crystal; symmetry; method; effective hole mass for density of states calculations [m₀]
As₁₈H₁₃I; P-1; ML-r2SCAN+rVV10; 2.68
Ba₂₄Pt₃Ti₂₀SiO₇₂; P3m1; ML-r2SCAN; 7.7
Al₂Si₂O₇; Fd-3m; ML-r2SCAN; 6.1
Zn₃H₁₂C₈N₈O₂; P1; ML-r2SCAN+rVV10; 7.1
Al₂SeS₂; I4₁md; ML-r2SCAN+rVV10; 6.2
Ag₈SnSe₆; Pmn2₁; ML-r2SCAN; 2.00
VFe₅Ge₂S₄O₈; P2₁3; ML-r2SCAN+U; 12.7
ordered Cs₀.₅K₁.₅MgSn; Pm; ML-r2SCAN; 1.76
BaMgCoF6; C2/c; ML-r2SCAN+U; 22.3
KPb₂IO₆; Immm; ML-r2SCAN; 4.4
Nb₃TeI₃Cl₄; P6₁; ML-r2SCAN+rVV10; 13.6
Rb₃GdGa₃Te₆; Pmmn; ML-r2SCAN+rVV10; 2.35
Y3SnAt8H5; P-1; ML-r2SCAN+rVV10; 1.38
KLiSnSe₃; P-4; ML-r2SCAN+rVV10; 2.64
BaS₃O₁₀; P2₁/c; ML-r2SCAN; 16.3
C₁₂H₆N₄O₂Ca; Pc; ML-r2SCAN+rVV10; 8.5